# Neural-network predictions for known or invented materials (not first-principles results)

ML-r²SCAN gives Pd4Ge (I4_1/a) a compression modulus of 169 GPa. ML-r2SCAN with HSE06's shift predicts that glassy (SiO2)0.663(HfO2)0.194(B2O3)0.08(Al2O3)0.063 (remark: a learned potential made the glass; this method failed a lab check) has an estimated E_Tauc of 6.4 eV. ML-r²SCAN predicts that TaTi5C6 (C2/m) has a shear modulus G of 212 GPa. an ML model of the study of adsorption in HSE06 (starting from r2SCAN's structures) predicts that an Ag9Ti31(010) slab (P1) has a DFT-HSE06 adsorption energy of atomic sulfur of -3.8 eV. ML-r2SCAN+rVV10 with HSE06 band edges predicts that the CaS(100) [Fm-3m]/InGaP2(112) [P-4m2] [zincblende (110)] heterointerface has a valence band offset (CaS relative to InGaP2) of -1.1 eV. ML-r²SCAN gives V2NbTiSi2P3 (P4mm) a compression modulus of 176 GPa. ML-HSE06 gives Cs2Li2ScAgSe4 (Cm) a high-frequency dielectric constant ε∞ of 4.3. ML-r²SCAN gives CuPtYGe2 (P4/nmm) a plasma energy of 5.2 eV. ML-r2SCAN with HSE06 band edges gives a C substitutional on Bi (C_Bi) in Ir2GaBiS6 (P2_1/m) (in the growth environment that most promotes this defect) (remark: further charges may be stable) an E_form (EF at midgap) of 2.7 eV. ML-r2SCAN on a learned potential's paths gives O vacancy hopping in Sn2Ti3Dy2O14 (P-1) (ion charge: 3, path: the easiest) an Em of 0.9 eV. ML-r2SCAN+rVV10 with HSE06 band edges gives P63/mmc YSF(0001) on F-43m ZnTe(100) a valence band offset (YSF relative to ZnTe) of -2.1 eV. ML-r²SCAN predicts that YTa5GaRh2 (Pm-3m) has an intrinsic resistivity at 300 K of 73 μΩ cm.